Surrogate-model predictions

cubic GaSb, La on the Ga site next to a Li atom occupying a Ga site by ML-predicted HSE06 → binding energy at E_F = mid-gap 0.07 eV
BN, diffusing Cr interstitials in the +3 charge state, zinc-blende by ML-predicted r2SCAN → migration enthalpy 2.48 eV
4H-SiC, interstitially diffusing In [+1] by surrogate r2SCAN → diffusion barrier 2.24 eV
ZnSe [F-43m], migration of interstitial Co, zinc-blende, charge +3 by ML-estimated r2SCAN → kinetic barrier to long-range diffusion 0.89 eV
fluorite CaF2, nearest-neighbor pair of substitutional Ti on the Ca sublattice and Ti substituting for Ca by estimated HSE06 (remark: shallow levels aren't counted) → +2/+1 level, VBM-referenced 5.82 eV
tetragonal SrTiO3 [I4/mcm], extra Cl atom between lattice sites immediately neighbouring Be on the Ti sublattice by surrogate HSE06 (remark: shallow levels aren't counted) → E_C − ε(-2/-3) 0.52 eV
In0.5Ga0.5As, with In and Ga in alternate (001) planes (the real alloy is mostly random), C on As's site next to interstitial Mn by ML-HSE06 (remark: shallow levels aren't counted) → position of the +1/0 level above the VBM 0.56 eV
monoclinic HfO2 [P21/c], B occupying one Hf site as a nearest neighbour of Ti on the Hf sublattice by ML-estimated HSE06 (remark: shallow levels aren't counted) → transition level above valence band (+1/0) 0.74 eV
beta-Ga2O3 [C2/m], Lu_Ga-Ti_Ga complex by surrogate HSE06 (remark: shallow levels aren't counted) → thermodynamic +1/0 level above the valence band 3.59 eV
wurtzite ZnO, nearest-neighbor pair of a N_O substitution and a Mg_Zn substitution by ML-HSE06 (remark: shallow levels aren't counted) → thermodynamic charge transition level (+3/0) from the valence band 0.45 eV
zinc-blende InP, Ta at a site normally held by In adjacent to W occupying one In site by estimated HSE06 → association energy for Ta_In(+2) + W_In(+2) → Ta_In–W_In(+4) -1.06 eV
rhombohedral LiTaO3, Al interstitial in the +1 charge state by ML-r2SCAN → migration barrier 1.46 eV
theta-Al2O3 [C2/m], Cl on O's site next to interstitial F by estimated HSE06 → binding energy for E_F pinned at mid-gap 1.21 eV
α-quartz SiO2, nearest-neighbour pair of the Li interstitial and the F_i defect by ML-HSE06 → binding energy when E_F lies at the valence band's top -0.67 eV
α-quartz germanium dioxide [P3121, no. 152], Li interstitial paired with a vanadium interstitial by surrogate HSE → binding energy Eb for Li_{i}⁺¹ + vanadium_{i}⁺¹ -> (Li_{i}–vanadium_{i})⁺² (isolated defects minus complex) -0.42 eV
bixbyite In2O3, H_i interstitial beside C in place of one In atom by surrogate HSE06 → binding energy (positive if they attract) (C_In(+1) + H_i(+1) + 2 e⁻ → C_In–H_i(0)) 1.32 eV
monoclinic ZrO2, 1NN complex of the V_Zr defect with Sr substituting for Zr by estimated HSE06 → neutral-state association energy 1.67 eV
rutile (TiO2), Cl on O's site next to interstitial H by estimated HSE06 (remark: shallow levels aren't counted) → ε(+4/+2) − E_V 0.42 eV
cubic ZnTe, first-neighbour pair formed by a single Ni interstitial and Ga on the Zn sublattice by ML-HSE06 → reaction energy gain for Ga_Zn(-1) + Ni_i(0) → Ga_Zn–Ni_i(-1) 0.33 eV
orthorhombic Si2N2O, complex of substitutional Ba on the Si sublattice and Nb replacing a Si atom by estimated HSE06 → binding energy (positive if they attract) (Ba_Si(-2) + Nb_Si(-1) → Ba_Si–Nb_Si(-3)) -0.75 eV
zinc-blende CdTe, Cl_Te-Re_Cd pair by ML-predicted HSE06 → binding energy (positive if they attract) (Cl_Te(+1) + Re_Cd(+1) → Cl_Te–Re_Cd(+2)) -0.18 eV
2H-MoS2 [P63/mmc], O substituting for S next to a Si_S substitution by ML-predicted HSE06 → binding energy at E_F = the valence band's top 0.19 eV
bulk 2H-WSe2, B at a W site paired with a C atom occupying a Se site by ML-predicted HSE06 → fixed-charge binding energy for B_W(-2) + C_Se(-1) → B_W–C_Se(-3) -0.6 eV
ZrSiO4 [I41/amd], Mg in place of one Zr atom paired with a H atom at an interstitial site by ML-HSE06 → binding energy (positive if they attract) (Mg_Zr(0) + H_i(+1) → Mg_Zr–H_i(+1)) 0.66 eV